Rough figures, taken from calculations and perturbed at random.

Within approximate HSE06, the transition level above valence band (+1/0) for Ga on Si's site next to interstitial Ni in diamond cubic Si (Fd-3m) (remark: at or just beyond a band edge in HSE06) comes to about 0.14 eV.
The approximate HSE06 top of the highest hop in which the guest moves for Ti migration by the vacancy mechanism in MgO (Fm-3m, rock-salt, on Mg's site, paired with a vacancy of Mg, charge 0) is 3.0 eV.
Next is monolayer MoSSe stacked on monolayer MoS2, where approximate r2SCAN+rVV10 with HSE06 band edges puts the electron barrier from the lower sheet into the upper at about 0.1 eV.
For a complex of a fluorine interstitial and indium-site magnesium (F(i)–Mg(In)) in bixbyite indium oxide (Ia-3, No. 206) (remark: Mg_In–F_i(0) can rearrange into a lower defect; Mg_In–F_i can rearrange into a lower defect), approximate HSE06 gives the transition level above valence band (0/-1) as about 0.65 eV.
For a complex of silicon-site titanium and silicon-site aluminum (Ti(Si)–Al(Si)) in beta-silicon nitride (P63/m, No. 176), we find the approximate HSE06 binding energy (positive if they attract) (between neutral defects) to be about 0.01 eV.
Applied to a complex of aluminum-site magnesium and aluminum-site hafnium (Mg(Al)–Hf(Al)) in alpha-alumina, approximate HSE06 gives the binding energy (positive if they attract) (between neutral defects) as about 7.1 eV.
What does approximate HSE06 give for the migration barrier (along [1 0 0]) of interstitial manganese (Mn(i)) diffusion in HZO (Pc, No. 7, ordered ferroelectric, charge state 0, unpaired electrons: 1) (remark: If the spin changes on the way, to 3 unpaired electrons, the barrier in r2SCAN could be as low as 1.76 eV; If the spin changes on the way, to 3 unpaired electrons, the barrier in HSE06 could be as low as 1.50 eV)? about 2.20 eV.
Next is a complex of magnesium-site boron and magnesium-site aluminum (B(Mg)–Al(Mg)) in B1 magnesium oxide (remark: Al_Mg–B_Mg(-3) can rearrange into a lower defect; Al_Mg–B_Mg(-3) has rearranged away from the named sites; the host may rearrange around Al_Mg–B_Mg(-3); some electrons of Al_Mg–B_Mg(-3) may be the host's own; Al_Mg–B_Mg can rearrange into a lower defect), where approximate HSE06 puts the metastable transition level above valence band (-2/-3) at about 5.95 eV.
